Estimates from a network trained on simulations for materials that may not exist (not first-principles results)

[ML-r²SCAN with hybrid band edges] Y0.7Mg0.3O0.82N0.35/4H-SiC gate stack (remark: a learned potential made the glass; this method failed a lab check): CBO (Y0.7Mg0.3O0.82N0.35 − 4H-SiC) = -0.39 eV